junction between LaLuO3 and La0.5Y0.5LuO3, coherently strained to (001)-oriented YLuO3 by an ML model of a dielectric-dependent hybrid + spin-orbit coupling (remark: this method failed a lab check) -> conduction band discontinuity ΔEc (positive if higher in La0.5Y0.5LuO3) -0.1 eV